In0.5625Ga0.4375As0.625P0.375–MgSe1−xTex (x = 0.0625) heterointerface grown on Al0.5Ga0.5P(110) by ML-HSE06 + SOC (remark: this method failed a lab check) → hole barrier from the first layer into the second 1.39 eV
GaP–Al0.375Ga0.625As0.4375P0.5625 heterointerface grown on GaAs(001) by ML-HSE06 + SOC (remark: this method failed a lab check) → hole barrier from the first layer into the second 0.10 eV
Si1−xGex (x = 0.15625)–Ge heterointerface grown on Si0.71875Ge0.28125(001) by ML-HSE06 + SOC (remark: this method failed a lab check) → hole barrier from the first layer into the second -0.84 eV
In0.4375Al0.5625As0.375Sb0.625/Al0.5Ga0.5Sb on GaSb(001) by ML-HSE06 + SOC (remark: this method failed a lab check) → hole barrier from the first layer into the second -0.20 eV
ZnxCd1−xTe (x = 0.3125)–Hg0.25Zn0.25Cd0.5Te heterointerface grown on GaSb(001) by ML-HSE06 + SOC (remark: this method failed a lab check) → hole barrier from the first layer into the second -0.15 eV
InAs–Zn0.4375Cd0.3125Mg0.25S0.125Se0.875 heterointerface grown on InP(110) by ML-HSE06 + SOC (remark: this method failed a lab check) → hole barrier from the first layer into the second 1.32 eV
AlxGa1−xAs (x = 0.375)–ZnxCd1−xSe (x = 0.8125) heterointerface grown on GaAs(001) by ML-HSE06 + SOC (remark: this method failed a lab check) → hole barrier from the first layer into the second 0.67 eV
In0.0625Ga0.9375As0.625Sb0.375–CdxMg1−xS (x = 0.75) heterointerface grown on Si0.78125Ge0.21875(001) by ML-HSE06 + SOC (remark: this method failed a lab check) → hole barrier from the first layer into the second 2.15 eV